Properties predicted by machine learning for real and hypothetical materials (not simulated directly).

[ML-r2SCAN+U+rVV10] K2Mn3I8 [C2/m]: electron DOS mass mde = 2.65 m_0
[ML-r2SCAN] Pd3(PO4)2 [P2_12_12]: electron DOS mass mde = 5.0 m_0
[ML-r2SCAN+rVV10] Sr2BiPbI6Br3 [R-3m]: electron DOS mass mde = 0.86 m_0
[ML-r2SCAN] RbK2AsO4 [I-42m]: electron DOS mass mde = 0.47 m_0
[ML-r2SCAN+rVV10] SbSe2Br4 [P-1]: electron DOS mass mde = 3.6 m_0
[ML-r2SCAN] W18O53(O2) [P-1]: electron DOS mass mde = 1.23 m_0
[ML-r2SCAN] CaMgS2O8 [Imm2]: electron DOS mass mde = 0.55 m_0
[ML-r2SCAN] Cs21Ir7NF45 [C2/m]: electron DOS mass mde = 16.2 m_0
[ML-r2SCAN+rVV10] S32H16I2N8Sn [P-1]: electron DOS mass mde = 4.1 m_0
[ML-r2SCAN] RbNa3AmAl2F16 [P2/m]: electron DOS mass mde = 13.4 m_0
[ML-r2SCAN+U] LaYMo2O8 [I-4]: electron DOS mass mde = 4.7 m_0
[ML-r2SCAN+U] Sc2PNbO6 [R3]: electron DOS mass mde = 7.4 m_0
[ML-r2SCAN+rVV10] NaPrSnAs3 [P6_3mc]: electron DOS mass mde = 0.88 m_0
[ML-r2SCAN] PbAlNbO5 [C2/c]: electron DOS mass mde = 2.8 m_0
[ML-r2SCAN] Sr2ScInSe5 [Cmc2_1]: electron DOS mass mde = 0.47 m_0
[ML-r2SCAN] Rb2ThU3S12 [R-3m]: electron DOS mass mde = 14.0 m_0
[ML-r2SCAN] AgAlCr2O8 [I-4m2]: electron DOS mass mde = 2.50 m_0
[ML-r2SCAN+rVV10] RbLaPdH2 [R3m]: electron DOS mass mde = 2.03 m_0
[ML-r2SCAN] GaSi3N5 [Pna2_1]: electron DOS mass mde = 0.47 m_0
[ML-r2SCAN] NaHgNbO4 [Cm]: electron DOS mass mde = 0.93 m_0
[ML-r2SCAN] K5VO6 [C2/m]: electron DOS mass mde = 13.8 m_0
[ML-r2SCAN+U] MgMn5Ti(TaO4)6 [P1]: electron DOS mass mde = 6.2 m_0
[ML-r2SCAN+rVV10] C16H14F6N4O6S2Se2 [P-1]: electron DOS mass mde = 7.5 m_0
[ML-r2SCAN+U+rVV10] CeTiI6 [C2/m]: electron DOS mass mde = 9.1 m_0
[ML-r2SCAN] Hf2CaF8 [C2/m]: electron DOS mass mde = 6.9 m_0
[ML-r2SCAN] NaRhO2 [Fd-3m]: electron DOS mass mde = 2.8 m_0
[ML-r2SCAN+rVV10] C7H17I3NOTa [P-1]: electron DOS mass mde = 10.2 m_0
[ML-r2SCAN] Mn2SiO5 [P-3m1]: electron DOS mass mde = 3.7 m_0
[ML-r2SCAN] KThF5 [P21/c]: electron DOS mass mde = 15.2 m_0
[ML-r2SCAN+U] LiSr4Mo3O12 [Im-3m]: electron DOS mass mde = 2.02 m_0
[ML-r2SCAN+rVV10] C12I11BrO [Cc]: electron DOS mass mde = 2.64 m_0
[ML-r2SCAN] Y8HfSc3As3O23 [P2_1/c]: electron DOS mass mde = 2.9 m_0